# Learned estimates of DFT results for real and hypothetical materials

Calculations on Ni(111)/ζ-Fe2N-structured Mo2C(111) with ML-r2SCAN+rVV10 (remark: this method failed a lab check) yield an ideal work of separation of 3.81 J/m².
With ML-r2SCAN+rVV10, we obtain for Rh(001)/scheelite-structured CaMoO4(001) (remark: this method failed a lab check) an ideal work of separation of 1.15 J/m².
Calculations on Cu(001)/Mo-terminated tungsten carbide-structured MoC(0001) with ML-r2SCAN+rVV10 (remark: this method failed a lab check) yield an ideal work of separation of 4.02 J/m².
With ML-r2SCAN+rVV10, we obtain for Pt(001) on MgCO3(10−14) (calcite structure) (remark: this method failed a lab check) an ideal work of separation of 0.61 J/m².
Calculations on Mo(110) on SiC(11−20) (4H structure) with ML-r2SCAN+rVV10 (remark: this method failed a lab check) yield an ideal work of separation of 3.92 J/m².
Calculations on Au(001)/TiO2-terminated cubic perovskite-structured SrTiO3(001) with ML-r2SCAN+rVV10 (remark: this method failed a lab check) yield an ideal work of separation of 0.93 J/m².
With ML-r2SCAN+rVV10, we obtain for RuAl(110)/anti-CdI2-structured Nb2C(01−12) (remark: this method failed a lab check) an ideal work of separation of 3.76 J/m².
Calculations on NiAl(110)/Nb-terminated aluminium diboride-structured NbB2(0001) with ML-r2SCAN+rVV10 (remark: this method failed a lab check) yield an ideal work of separation of 4.38 J/m².
Calculations on Cd(0001)/Si-terminated X1 oxyorthosilicate-structured La2SiO5(010) with ML-r2SCAN+rVV10 (remark: this method failed a lab check) yield an ideal work of separation of 0.53 J/m².
Calculations on Sc(0001)/aluminium diboride-structured ScB2(10−11) with ML-r2SCAN+rVV10 (remark: this method failed a lab check) yield an ideal work of separation of 3.22 J/m².
Calculations on Ir(001)/thortveitite-structured Y2Si2O7(110) with ML-r2SCAN+rVV10 (remark: this method failed a lab check) yield an ideal work of separation of 1.42 J/m².
Calculations on Au(001) on CaCO3(10−14) (calcite structure) with ML-r2SCAN+rVV10 (remark: this method failed a lab check) yield an ideal work of separation of 0.56 J/m².
Calculations on Ag(111)/Sc-terminated aluminium diboride-structured ScB2(0001) with ML-r2SCAN+rVV10 (remark: this method failed a lab check) yield an ideal work of separation of 2.78 J/m².
Calculations on Ca(111)/lithium niobate-structured LiNbO3(11−20) with ML-r2SCAN+rVV10 (remark: this method failed a lab check) yield an ideal work of separation of 1.96 J/m².
Calculations on Ir(001)/MoSi-terminated A15-structured Mo3Si(001) with ML-r2SCAN+rVV10 (remark: this method failed a lab check) yield an ideal work of separation of 5.38 J/m².
Calculations on Ni(111) on WB(110) (α-MoB structure) with ML-r2SCAN+rVV10 (remark: this method failed a lab check) yield an ideal work of separation of 4.30 J/m².
Calculations on TiAl(101) on HfSi2(101) (C49 structure) with ML-r2SCAN+rVV10 (remark: this method failed a lab check) yield an ideal work of separation of 3.19 J/m².
Calculations on NiAl(110) on SrVO3(110) (cubic perovskite structure) with ML-r2SCAN+rVV10 (remark: this method failed a lab check) yield an ideal work of separation of 1.22 J/m².
Calculations on CoAl(110)/ZrO2(001) (baddeleyite type) with ML-r2SCAN+rVV10 (remark: this method failed a lab check) yield an ideal work of separation of 1.60 J/m².
With ML-r2SCAN+rVV10, we obtain for Al3Sc(111)/Ta-terminated ε-Fe2N-structured Ta2N(10−11) (remark: this method failed a lab check) an ideal work of separation of 3.71 J/m².
With ML-r2SCAN+rVV10, we obtain for Tl(0001)/Sr-terminated orthorhombic perovskite-structured SrZrO3(101) (remark: this method failed a lab check) an ideal work of separation of 0.59 J/m².
Calculations on Ba(110)/CuAl2-structured Ta2B(101) with ML-r2SCAN+rVV10 (remark: this method failed a lab check) yield an ideal work of separation of 2.01 J/m².
With ML-r2SCAN+rVV10, we obtain for Pt(111)/γ-LiAlO2-structured LiAlO2(100) (remark: this method failed a lab check) an ideal work of separation of 0.68 J/m².
With ML-r2SCAN+rVV10, we obtain for Pb(001)/SiO2(111) (α-cristobalite type) (remark: this method failed a lab check) an ideal work of separation of 0.37 J/m².